NbNiGe in Cm, (111) surface by ML-PBEsol -> work function 4.44 eV
Mg6Sc2SiSn3Ir4 in Pm by ML-r2SCAN+rVV10 -> plasma frequency 3.72 eV
Na6AlAs3 in P21/c by ML-r2SCAN+rVV10 -> bulk modulus 29.0 GPa
amorphous Zn0.36Ga0.33In0.31O1.32 by ML-r2SCAN+rVV10 (remark: a learned potential made the glass) -> formation energy -1.78 eV/atom